Estimates for ideal, clean interfaces

According to ML-r²SCAN+rVV10, cubic AlAs(100) deposited on tetragonal Zn₃P₂(001) has an ideal work of separation (W_sep) of 1.42 J/m2.
At the ML-r²SCAN+rVV10 level, orthorhombic ScGe(001) deposited on scheelite-type CaZnF₄(101) (remark: this method failed a lab check: work of separation) shows an ideal work of separation (W_sep) of 1.62 J/m2.
At the ML-r²SCAN+rVV10 level, tetragonal PtS(112) deposited on monoclinic Te₂O₅(100) shows an ideal work of separation (W_sep) of 1.45 J/m2.
According to ML-r²SCAN+rVV10, P4/nmm TaMoN(001) on Pm-3m SrHg(100) has an ideal work of separation (W_sep) of 1.39 J/m2.
According to ML-r²SCAN+rVV10, L10 MnPt(101) deposited on tetragonal V₃B₂(100) has an ideal work of separation (W_sep) of 4.28 J/m2.
At the ML-r²SCAN+rVV10 level, tetragonal Nb₅Si₃(100) deposited on cubic RbBr(100) (remark: this method failed a lab check: work of separation) shows an ideal work of separation (W_sep) of 0.65 J/m2.
At the ML-r²SCAN+rVV10 level, Pm-3m ZrRu(111) on Fm-3m ScSb(100) shows an ideal work of separation (W_sep) of 2.68 J/m2.
According to ML-r²SCAN+rVV10, Ca(111) on top of MoSi₂(001) (molybdenum disilicide type) (remark: this method has passed no lab check, and failed one on pairs that react) has a separation work of 2.69 J/m2.
At the ML-r²SCAN+rVV10 level, hexagonal AuSn(10-11) deposited on tetragonal Sr₂Nb₅O₉(001) shows an ideal work of separation (W_sep) of 1.25 J/m2.
According to ML-r²SCAN+rVV10, C40 TaGe₂(0001) deposited on trigonal AlPO₄(0001) (remark: this method failed a lab check: work of separation) has an ideal work of separation (W_sep) of 1.82 J/m2.
At the ML-r²SCAN+rVV10 level, tetragonal Ba₂CaWO₆(110) deposited on cubic LaP(100) shows an ideal work of separation (W_sep) of 1.49 J/m2.
At the ML-r²SCAN+rVV10 level, δ-Ni₂Si(100) deposited on cubic Ag₂O(110) (remark: this method failed a lab check: work of separation) shows an ideal work of separation (W_sep) of 2.49 J/m2.
At the ML-r²SCAN+rVV10 level, cubic TiIr₃(110) deposited on orthorhombic Si₂N₂O(100) (remark: this method failed a lab check: work of separation) shows an ideal work of separation (W_sep) of 3.32 J/m2.
According to ML-r²SCAN+rVV10, tetragonal TaP(101) deposited on hexagonal Pt₂Si₃(0001) has an ideal work of separation (W_sep) of 2.7 J/m2.
At the ML-r²SCAN+rVV10 level, monoclinic TaSe₃(001) deposited on fcc Rh(111) shows an ideal work of separation (W_sep) of 1.89 J/m2.
According to ML-r²SCAN+rVV10, I4/mmm Y2BiO2(101) on P-31m Ta2N(10-10) has an ideal work of separation (W_sep) of 2.51 J/m2.
According to ML-r²SCAN+rVV10, Fm-3m Al(111) on P63/mmc TaS2(0001) has an ideal work of separation (W_sep) of 1.15 J/m2.
At the ML-r²SCAN+rVV10 level, Pb(001) on top of Hf-terminated HfB₂(0001) (aluminium diboride type) (remark: this method has passed no lab check, and failed one on pairs that react) shows a separation work of 2.49 J/m2.
At the ML-r²SCAN+rVV10 level, orthorhombic Cu₂SnTe₃(010) deposited on cubic BaF₂(110) (remark: this method failed a lab check: work of separation) shows an ideal work of separation (W_sep) of 0.42 J/m2.
According to ML-r²SCAN+rVV10, Ir(111) on top of Ta-terminated Ta₂AlC(0001) (211 MAX type) (remark: this method has passed no lab check, and failed one on pairs that react) has a separation work of 6.31 J/m2.
According to ML-r²SCAN+rVV10, Ce(111) on top of TiO₂(001) (anatase structure) (remark: this method failed a lab check: a work of adhesion's change between two substrates) has a separation work of 2.38 J/m2.
At the ML-r²SCAN+rVV10 level, monoclinic MgWO₄(110) deposited on tetragonal Cu₂ZnGeS₄(103) shows an ideal work of separation (W_sep) of 0.54 J/m2.
According to ML-r²SCAN+rVV10, L12 ThRh₃(100) deposited on cubic InP(100) (remark: this method failed a lab check: work of separation) has an ideal work of separation (W_sep) of 4.92 J/m2.
According to ML-r²SCAN+rVV10, tetragonal TaO₂(100) deposited on cubic LaPd₃(100) has an ideal work of separation (W_sep) of 1.36 J/m2.
According to ML-r²SCAN+rVV10, hexagonal Ru(0001) deposited on TiSi₂(021) [Cmcm] has an ideal work of separation (W_sep) of 4.28 J/m2.
At the ML-r²SCAN+rVV10 level, cubic SrMg(100) deposited on antifluorite Ir₂P(100) shows an ideal work of separation (W_sep) of 3.65 J/m2.
According to ML-r²SCAN+rVV10, α-Al(100) deposited on rhombohedral RbErS₂(0001) (remark: this method failed a lab check: work of separation) has an ideal work of separation (W_sep) of 0.23 J/m2.
At the ML-r²SCAN+rVV10 level, CrB-type NiB(010) deposited on rhombohedral NiS(11-20) shows an ideal work of separation (W_sep) of 1.69 J/m2.
According to ML-r²SCAN+rVV10, cubic ZrRu(110) deposited on tetragonal Ba₂ZrO₄(001) (remark: this method failed a lab check: work of separation) has an ideal work of separation (W_sep) of 1.22 J/m2.
According to ML-r²SCAN+rVV10, cubic Pd₃Sn(111) deposited on tetragonal TaO₂(110) has an ideal work of separation (W_sep) of 1.5 J/m2.
At the ML-r²SCAN+rVV10 level, rock-salt PaAs(100) deposited on trigonal SrZn₂As₂(10-11) (remark: this method failed a lab check: work of separation) shows an ideal work of separation (W_sep) of 1.22 J/m2.
At the ML-r²SCAN+rVV10 level, Pm-3m TbMg(111) on Fm-3m NbN(100) shows an ideal work of separation (W_sep) of 2.11 J/m2.